Estimates, from a fitted model

For each compound: ML-estimated longitudinal sound velocity [km/s]; ML-estimated characteristic Debye temperature [K]
IrTi2S = 5.5 340
Cu2.9Ag0.1SbSe4 = 3.9 235
Cu3S2O6Br2 = 3.7 239
MnCs2H4 = 2.7 177
K3Se2Cl11 = 3.0 180
CdSr2Sb2 = 3.5 211
Na1.75Ca0.09Al0.25Si2.91O8 = 6.6 558
BaS0.97N0.03O4 (Pnma, orthorhombic) = 4.3 301
SnAl2Li2Se6 = 3.5 231
EuHgGeTe4 = 2.5 141
Pd2Zr = 4.6 239
Ge0.87Mn0.048Mg0.002Sb0.08Te = 3.2 202
V2CS = 7.7 601
Cd3N2 = 4.6 279
Pr3VO7 = 5.5 389
LuNi0.9Co0.1Sb = 4.5 312